Estimates for ideal, clean interfaces

ML-r2SCAN+rVV10 run on film of hexagonal C (0001) on SrAg5 (11-21) finished: work of interfacial separation = 0.5 J m-2
ML-r2SCAN+rVV10 run on film of MoP2 (111) on MgPd (110) finished: work of interfacial separation = 2.4 J m-2
ML-r2SCAN+rVV10 run on I4/mcm Mo5Si3(110) on Fm-3m Pd(111) finished: work of interfacial separation = 4.7 J m-2
ML-r2SCAN+rVV10 run on P63/mmc La(0001) on Pm-3m TmMg(100) finished: work of interfacial separation = 2 J m-2
ML-r2SCAN+rVV10 run on Cmc21 Ag5SbS4(110) on R-3m KNdS2(0001) finished: work of interfacial separation = 0.5 J m-2
ML-r2SCAN+rVV10 run on B-terminated ScB2 (0001)–TiN (001) interface (remark: this method has passed no lab check, and failed one on pairs that react) finished: work of separation (WoS) = 2.6 J m-2
ML-r2SCAN+rVV10 run on Pm-3m SrZrO3(110) on P42/mnm MnF2(110) finished: work of interfacial separation = 1.4 J m-2
ML-r2SCAN+rVV10 run on film of YIr2 (100) on Os (10-11) finished: work of interfacial separation = 4.9 J m-2
ML-r2SCAN+rVV10 run on P63/mcm Ta5N6(10-10) on Fm-3m Au(111) finished: work of interfacial separation = 2.9 J m-2
ML-r2SCAN+rVV10 run on RuO2 (110)–Cu (001) interface (remark: this method has passed no lab check, and failed one on pairs that react) finished: work of separation (WoS) = 2.1 J m-2
ML-r2SCAN+rVV10 run on film of RuAl (110) on BaPd (010) finished: work of interfacial separation = 1.9 J m-2
ML-r2SCAN+rVV10 run on baddeleyite-type HfO2 (111)–Be (0001) interface (remark: this method failed a lab check: a work of adhesion's change between two substrates) finished: work of separation (WoS) = 1.1 J m-2
ML-r2SCAN+rVV10 run on Ibam Ti6Ge5(110) on P21/m HfSe3(001) (remark: this method failed a lab check: work of separation) finished: work of interfacial separation = 1.9 J m-2
ML-r2SCAN+rVV10 run on film of YSe (100) on KBr (100) (remark: this method failed a lab check: work of separation) finished: work of interfacial separation = 0.3 J m-2
ML-r2SCAN+rVV10 run on Pm-3m NbRh3(100) on Pm-3m ZrRh3(110) finished: work of interfacial separation = 4.7 J m-2
ML-r2SCAN+rVV10 run on film of HoHg (100) on Zr2Ni (101) finished: work of interfacial separation = 3 J m-2
ML-r2SCAN+rVV10 run on film of Ag2SiS3 (001) on Na2PtO2 (010) finished: work of interfacial separation = 0.7 J m-2
ML-r2SCAN+rVV10 run on MoC (10−10)–Sr (111) interface (remark: this method has passed no lab check, and failed one on pairs that react) finished: work of separation (WoS) = 2.5 J m-2
ML-r2SCAN+rVV10 run on film of VH2 (111) on Pd4Se (100) finished: work of interfacial separation = 3 J m-2
ML-r2SCAN+rVV10 run on film of SrAu2O4 (112) on ZnV2O6 (10-1) finished: work of interfacial separation = 1 J m-2
ML-r2SCAN+rVV10 run on film of YbPd (110) on trigonal SiO2 (10-11) (remark: this method failed a lab check: work of separation) finished: work of interfacial separation = 2.8 J m-2
ML-r2SCAN+rVV10 run on film of Zr3Al3C5 (0001) on YB2 (11-20) finished: work of interfacial separation = 2.8 J m-2
ML-r2SCAN+rVV10 run on film of WSi2 (101) on LaS (100) finished: work of interfacial separation = 2 J m-2
ML-r2SCAN+rVV10 run on film of TiC (100) on TiSe2 (0001) finished: work of interfacial separation = 0.7 J m-2
ML-r2SCAN+rVV10 run on BaWO4 (001)–Cu3Au (111) interface (remark: this method failed a lab check: a work of adhesion's change between two substrates) finished: work of separation (WoS) = 0.6 J m-2
ML-r2SCAN+rVV10 run on film of TmIn3 (100) on GeAsSe (001) (remark: this method failed a lab check: work of separation) finished: work of interfacial separation = 1 J m-2
ML-r2SCAN+rVV10 run on Im-3m W(110) on P-3m1 Nd2O2Se(0001) (remark: this method failed a lab check: work of separation) finished: work of interfacial separation = 1.7 J m-2
ML-r2SCAN+rVV10 run on film of Mo3Ge (110) on ScAl3 (111) finished: work of interfacial separation = 3.9 J m-2
ML-r2SCAN+rVV10 run on film of Ho (10-11) on Pt2Ge (10-10) finished: work of interfacial separation = 4.1 J m-2
ML-r2SCAN+rVV10 run on film of Cu3Al (021) on WC (11-20) finished: work of interfacial separation = 3.4 J m-2
ML-r2SCAN+rVV10 run on film of Rh (110) on CaBr2 (010) (remark: this method failed a lab check: work of separation) finished: work of interfacial separation = 0.8 J m-2
ML-r2SCAN+rVV10 run on P63/mmc Co(10-10) on I4/mmm NbPd3(112) finished: work of interfacial separation = 4.1 J m-2